Surrogate-model predictions

estimated r²SCAN+rVV10 run on Ti3SiC2(0001) [P63/mmc] grown on SiGe(110) [F-43m] (remark: this method failed a lab check: work of separation) finished: work of separation = 3.9 J/m2
estimated r²SCAN+rVV10 run on TaAs2(10-1) [C2/m] grown on PtSi(101) [Pnma] finished: work of separation = 1.6 J/m2
estimated r²SCAN+rVV10 run on NbSi2(10-10) [P6222] grown on LaSn3(110) [Pm-3m] finished: work of separation = 2.4 J/m2
estimated r²SCAN+rVV10 run on ZnCr2O4(100) [Fd-3m] grown on RuSe2(100) [Pa-3] finished: work of separation = 1.7 J/m2
estimated r²SCAN+rVV10 run on VRh3(110) [Pm-3m] grown on CdS(110) [F-43m] (remark: this method failed a lab check: work of separation) finished: work of separation = 2 J/m2
estimated r²SCAN+rVV10 run on TiSb2(112) [I4/mcm] grown on ZnO(0001)B [P63mc] (remark: this method failed a lab check: work of separation) finished: work of separation = 1.6 J/m2
estimated r²SCAN+rVV10 run on KCl(100) [Fm-3m] grown on CuGaO2(11-20) [R-3m] finished: work of separation = 0.4 J/m2
estimated r²SCAN+rVV10 run on Im-3m V(110) on R-3m KTbS2(10-11) (remark: this method failed a lab check: work of separation) finished: work of separation = 1.7 J/m2
estimated r²SCAN+rVV10 run on Fm-3m Al(110) on P63/mmc AgCoO2(0001) (remark: this method failed a lab check: work of separation) finished: work of separation = 3.5 J/m2
estimated r²SCAN+rVV10 run on CuAu3(111) [Pm-3m] grown on Zr(10-11) [P63/mmc] finished: work of separation = 3.7 J/m2
estimated r²SCAN+rVV10 run on Hf5Ge3(0001) [P63/mcm] grown on Pd(110) [Fm-3m] finished: work of separation = 5.5 J/m2
estimated r²SCAN+rVV10 run on Ag2ZnSiO4(010) [Pc] grown on PtS(101) [P42/mmc] finished: work of separation = 1.3 J/m2